Estimates, from a fitted model

Each compound, then its ML-estimated high-frequency permittivity
Ba9Ni7O21, 5.1
P2_1/c N6Br6, 3.76
Na2PbSe3, 7.0
Cu0.37Ag0.63In5S8, 6.5
NaNbSiO5, 3.60
Cu1.8Se0.95Pt0.05, 11.3
Re0.2Zr0.8Cl5, 3.61
Al0.5In0.5N, 5.1
Ca2ZrPb3F14, 2.83
Sr4P2Te, 7.1
Rb3InSb2, 6.9
MoS0.21Se1.79, 13.5
ZrNiO3, 4.53
Mg4Cr3B6C6, 10.8
NbAg3F8, 2.65
Cd0.9Zn0.1As2, 11.1